All results below come from a machine-learned surrogate that estimates what the named method would give; none is a calculation or measurement. Some random noise has been added.

In ML-predicted r2SCAN meta-GGA, the interfacial segregation energy (energy at the preferred interface site, taking the semiconductor interior as zero) associated with one hydrogen atom in an interstitial position in the interfacial region of PdSi (MnP type)/SiGe(110) (remark: an idealized interface) is -0.9 eV.
Going by ML-predicted r2SCAN meta-GGA, the interfacial segregation energy (energy at the preferred interface site, taking the semiconductor interior as zero) for interstitial copper in the interfacial region of Ni/Si(001) (remark: an idealized interface) should be about -2.3 eV.
Checked the ML-predicted HSE06 hybrid DFT binding energy for neutral defects (energy cost of separating the pair) for the Fᵢ–Niᵢ pair in MgO (magnesia) and got 4.76 eV.
For TiN(001) deposited over a sheet density of 5.0e14 nitrogen atoms per cm² on Ni₂B(101) (remark: not checked against measurements), the ML-predicted r2SCAN meta-GGA relaxed work of separation (cost per unit area of detaching the film, with the impurity on the more favourable face) is 0.8 J/m^2.
Question: For a complex of substitutional O and substitutional Ca in Ge (germanium), what is the pair binding energy (neutral pair from neutral constituents, positive if bound) in ML-predicted HSE06 hybrid DFT? Answer: 3.2 eV.
ML-predicted r2SCAN meta-GGA interfacial work of separation for Sc-terminated ScB₂(0001) covered first with an amount of sulfur equivalent to 3/4 ML and then with Bi(0001) (remark: not checked against measurements): 0.2 J/m^2.
For Al on Zn's site next to As on Te's site in ZnTe (F-43m), the ML-predicted HSE06 hybrid DFT binding energy Eb (isolated defects minus complex) for neutral pair from neutral constituents is 2.1 eV.
According to ML-predicted HSE06 hybrid DFT, the binding energy for neutral defects (energy released on pairing) for Br at a substitutional site neighboring S at a substitutional site in diamond-cubic germanium equals about 2.37 eV.
Entry for the Ta(110)/Al-terminated Ti₂AlN(0001) interface after the addition of sulfur impurities at 2.6e14 cm⁻² (remark: this method has passed no lab check, and failed one on pairs that react): ML-predicted r²SCAN+rVV10 interfacial work of separation (both surfaces relaxed, impurity retained by the one that binds it more strongly) = 2.86 J/m^2.
The value we adopt for the ML-predicted r2SCAN meta-GGA segregation energy (dopant energy at the best interface site minus that inside the semiconductor) of a single boron interstitial sitting between the Hf₂Si (CuAl2 type) film and the SiGe(001) surface (remark: an idealized interface) is about -4.1 eV.
In ML-predicted r2SCAN meta-GGA, the dopant segregation energy associated with a substitutional boron atom where Al meets SiGe(001) (remark: an idealized interface) is 0.1 eV.
The table lists the ML-predicted HSE06 hybrid DFT complex binding energy for neutral defects (energy cost of separating the pair) for the Fe-Ag pair (FeSi–AgSi) in zinc-blende SiGe (atomically ordered alloy) as about 0.47 eV.
For the sulfur-on-Ge substitution at the Ge(110) face beneath a layer of Lu₃Si₅ (AlB2 type with ordered vacancies) (remark: an idealized interface), the energy of segregation (dopant at the optimal interface site minus dopant in the semiconductor) expected from ML-predicted r2SCAN meta-GGA is -2.44 eV.
Result for vanadium on Al's site next to interstitial Nb in zinc-blende AlAs (F-43m), ML-predicted HSE06 hybrid DFT level, pair binding energy (neutral pair from neutral constituents, energy released on pairing): 2.2 eV.
